Zr2CrPt [P4/mmm] was studied in ML-r2SCAN, where its resistivity times mean free path along best axis equals 9.9 ×10⁻¹⁶ Ω m².